Ca2Mg(BO3)2 (space group C2/m), at 300 K by ML-r2SCAN -> monoisotopic lattice thermal conductivity 4 W/(m K)